Approximate values from a learned model.

[ML-r²SCAN with HSE06 band edges] GaAl3O6 (P-1), Se substitutional on O (SeO) (remark: further charges may be stable): acceptor ionization energy (0/-1) = 5.8 eV
[ML-r²SCAN with HSE06 band edges] MgF2 (P42/mnm), S on F's site (remark: further charges may be stable): acceptor ionization energy (0/-1) = 5.8 eV